| crystal | symmetry | case | theory | remark | result |
|---|---|---|---|---|---|
| tetragonal TiNbIr | P4/nmm | - | ML-r²SCAN | - | estimated band gap 0.00 eV |
| triclinic FeTa₂S₆(1̄11) slab | P1 | - | ML-r²SCAN+U+rVV10 | - | ionization energy 5.88 eV |
| β-Ga₂O₃ (001)–Fe₃Sn interface | - | - | ML-r²SCAN | - | interface energy 2.14 J/m² |
| monoclinic AcPa₂Cu₃Se₆ | Cm | - | ML-r²SCAN+rVV10 | - | estimated band gap 0.04 eV |
| MnFeZr2O6 | P1 | at 300 K | ML-r²SCAN+U | - | isotopically pure lattice thermal conductivity 5.8 W/(m K) |
| orthorhombic Ag₆SnGe₂Se₆S₃ | Cmc2₁ | - | ML-r²SCAN | - | mean electron effective mass 0.127 m_e |
| orthorhombic ZrCd₃(102) slab | Pmmn | - | ML-r²SCAN | - | surface energy 1.05 J/m2 |
| monoclinic PdB₁₀N₂H₁₀I₂ | C2/m | - | ML-r²SCAN+rVV10 | - | mean electron effective mass 3.5 m_e |
| amorphous Ge43Sb9Se48 | - | - | ML-r²SCAN+rVV10 | a learned potential made the glass | formation energy -0.10 eV/atom |
| monoclinic RbBaCuBr₄ | P2₁/m | - | ML-r²SCAN+rVV10 | - | hole mass 3.07 m_e |
| ScMo₂AlC₂ MAX phase | - | aluminum vacancy migration, path: the easiest | ML-r²SCAN on a learned potential's paths | - | migration barrier 0.66 eV |
| orthorhombic CsCuInF₆ | Imma | - | ML-r²SCAN+U | - | mean electron effective mass 8.6 m_e |
| Ti8C5 | C2/m | neutral C vacancy, C-rich | ML-r²SCAN | - | formation energy 2.41 eV |
| Sr3Mn9As3O20 | P-62m | - | ML-r²SCAN+U+rVV10 | - | bulk modulus 104 GPa |
| 1L MoSe₂ supported on Cu (110) | - | - | ML-r²SCAN+rVV10 | - | unrelaxed work of separation 1.01 J/m² |
| Zr5RhZn4 | P4/mmm | - | ML-r²SCAN | - | shear modulus 40.1 GPa |
| triclinic C₃₈H₃₈O₄ | P1̄ | - | ML-r²SCAN+rVV10 | - | mean electron effective mass 6.8 m_e |
| monoclinic FrCr₅S₈(312̄) slab | C2/m | - | ML-RPBE | - | adsorption energy of H by RPBE 0.37 eV |
| monoclinic Y₂AlVO₆ | P2₁/c | - | ML-HSE | - | electronic permittivity 4.11 |
| monoclinic PuS₃ | P2₁/m | - | ML-r²SCAN+rVV10 | - | formation energy -1.40 eV/atom |
| C12H16Br4N2Pd | C2/m | - | ML-r²SCAN+rVV10 | - | mean electron effective mass 4.0 m_e |
| tetragonal ZnSiN₂ (zinc silicon nitride) | P4̄m2 | temperature: 300 | ML-r²SCAN | - | mean lattice thermal conductivity with one isotope of each element at 300 K by the Boltzmann equation in r2SCAN 96 W/(m K) |
| La2Hf2O7 | P21/c | - | ML-r²SCAN+U and HSE06 | - | electronic permittivity 3.89 |
| tetragonal Na₂HgO₂ (001) with an orthorhombic CdP₂ (100) overlayer | - | - | ML-r²SCAN+rVV10 with HSE06 band edges | - | valence offset (film less substrate) 1.26 eV |
| O-terminated diamond (100)–Rh₂P interface | - | - | ML-r²SCAN | - | interface energy -0.85 J/m² |
| I41md TaAs(103) on Pmc21 AlGaN2(100) [wurtzite (11-20)], fit 2 | - | - | ML-r²SCAN+rVV10 with HSE06 band edges | this method failed a lab check | electron barrier 1.90 eV |
| La2Ni4AlSi3 | P-4m2 | - | ML-r²SCAN | - | shear modulus 56 GPa |
| orthorhombic Rb₂P₅(001) slab | P2₁2₁2₁ | from the bulk band edges | ML-r²SCAN+rVV10 | - | ionization energy 3.51 eV |
| melt-quenched amorphous As₁₇Sb₁₉Se₆₄ | - | - | ML-r²SCAN+rVV10 | a learned potential made the glass | formation energy -0.08 eV/atom |
| orthorhombic CuMgAsO₄(102) slab | Cmcm | - | ML-r²SCAN+rVV10 | - | ionization energy 5.16 eV |
| amorphous Hf43Ta21La19Si17 oxide | - | - | ML-r²SCAN+rVV10 | a learned potential made the glass | Young's modulus 103 GPa |
| orthorhombic ZnInSbTeS₂ | Pmn2₁ | temperature: 300 | ML-r²SCAN+rVV10 | - | mean lattice thermal conductivity with one isotope of each element at 300 K by the Boltzmann equation in r2SCAN 1.97 W/(m K) |